ML-r²SCAN+rVV10 gives Zr2CuBi4Pb4Au (#75) a compressional wave velocity of 2.89 km/s.